Machine-learning estimates, not calculations

## VIr3 (111) [Pm-3m] deposited on NdCd (100) [Pm-3m]
surrogate r²SCAN+rVV10 results
work of separation: 3.8 J/m²

## Pmmn CuTe(001) on Pmc21 ScAlN2(010) [wurtzite (10-10)]
surrogate r²SCAN+rVV10 results
remark: this method failed a lab check: work of separation
work of separation: 0.74 J/m²

## Al (100) [Fm-3m] deposited on Dy (10-11) [P6_3/mmc]
surrogate r²SCAN+rVV10 results
work of separation: 2.5 J/m²

## LaRh2 (110) [Fd-3m] deposited on BaSiN2 (010) [Cmce]
surrogate r²SCAN+rVV10 results
remark: this method failed a lab check: work of separation
work of separation: 1.4 J/m²